Estimates from a network trained on simulations for materials that may not exist (not simulated directly)

## bilayer YTe2Se
ML-r2SCAN+rVV10 results
remark: this method failed a lab check
interfacial work of separation: 0.387 J/m^2

## SiC(110) (F-43m) on top of cubic BaSe(100), coincidence cell 2
ML-r2SCAN+rVV10 with HSE06 band edges results
valence band step from the substrate to the film: 0.16 eV